Neural-network predictions for materials that may not exist (not first-principles results)

| formula | symmetry | theory | room-temperature resistivity [uOhm cm] |
|---|---|---|---|
| CrH24W7 | I4/mmm | ML-DFT (PBEsol) | 38.3 |